Estimated by a model fitted to DFT

P63/mmc TaS2(0001) on Pnma SnS(100) was studied in ML-predicted r²SCAN+rVV10 (remark: this method failed a lab check: work of separation), where its separation work equals 0.57 J/m².
the ZrSe₃(101)/SrTiO₃(100) interface was studied in ML-predicted r²SCAN+rVV10, where its separation work equals 0.53 J/m².
the In₄Se₃(010)/ThOSe(001) interface was studied in ML-predicted r²SCAN+rVV10, where its separation work equals 0.36 J/m².
Within ML-predicted r²SCAN+rVV10, the ZrSi(001)/ScAl₃(111) interface is found to have a separation work of 2.55 J/m².
the K₂PtCl₆(110)/Er₂O₂Se(0001) interface was studied in ML-predicted r²SCAN+rVV10, where its separation work equals 0.35 J/m².
Within ML-predicted r²SCAN+rVV10, the CsCl(100)/MgAl₂O₄(100) interface is found to have a separation work of 1.07 J/m².
Within ML-predicted r²SCAN+rVV10, I41/amd YSi2(103) on Pm-3m TbMg(100) is found to have a separation work of 2.57 J/m².
Within ML-predicted r²SCAN+rVV10, the Fe₃C(010)/Cu₃Al(100) interface is found to have a separation work of 3.69 J/m².